These calculated values have been blurred a little, so none is exact.

Going by approximate dielectric-dependent hybrid+SOC, the electron barrier from the first layer into the second for the β-Ga2O3/β-In0.5Al0.5GaO3 heterojunction, coherently strained to (001)-oriented β-Al0.5In0.5GaO3 should be 0.18 eV.
Using approximate HSE06+SOC, we find that the electron barrier from the first layer into the second for the Zn0.125Cd0.875Se0.625Te0.375/MgTe heterojunction, coherently strained to (001)-oriented MgTe is 1.49 eV.
Approximate HSE06+SOC predicts the electron barrier from the first layer into the second for the AlSb0.5As0.5/GaSb0.3125As0.6875 heterojunction, coherently strained to (001)-oriented InP to be about -0.3 eV.
Entry for the Ge0.65625Si0.34375/Si heterojunction, coherently strained to (001)-oriented Ge: approximate HSE06+SOC electron barrier from the first layer into the second = -0.5 eV.
With the approximate HSE06+SOC functional, the electron barrier from the first layer into the second for Al0.75Ga0.25As/In0.5Ga0.5As0.0625P0.9375 on GaAs(110) works out to about -0.36 eV.
The electron barrier from the first layer into the second obtained with approximate dielectric-dependent hybrid+SOC for Ba0.5Ca0.5TiO3/KTaO3 on KTaO3(001) (remark: this method failed a lab check: barrier for electrons) is 0.2 eV.
Entry for the Ga0.1875Al0.8125As/Ga0.1875In0.8125P heterojunction, coherently strained to (110)-oriented In0.8125Ga0.1875P: approximate HSE06+SOC electron barrier from the first layer into the second = about -0.5 eV.
In the approximate HSE06+SOC description of In0.0625Al0.8125Ga0.125As/Al0.9375Ga0.0625As0.8125Sb0.1875 on GaAs(110), the electron barrier from the first layer into the second is -0.31 eV.
Within approximate HSE06+SOC, the electron barrier from the first layer into the second for Ge/Si0.25Ge0.75 on Ge(110) comes to 0.1 eV.
As for Si0.25Ge0.75/Si0.375Ge0.625 on Ge(001), the electron barrier from the first layer into the second with approximate HSE06+SOC comes out at 0.0 eV.
According to approximate HSE06+SOC, the electron barrier from the first layer into the second for the CdSe/In0.75Ga0.25P0.375Sb0.625 heterojunction, coherently strained to (110)-oriented GaSb (remark: this method failed a lab check: barrier for electrons) equals about 0.5 eV.
The entry for the Y0.5Bi0.5Sc0.5In0.5O3/AgTaO3 heterojunction, coherently strained to (001)-oriented AgTaO3 (remark: this method failed a lab check: barrier for electrons) records the approximate dielectric-dependent hybrid+SOC electron barrier from the first layer into the second as -1.36 eV.
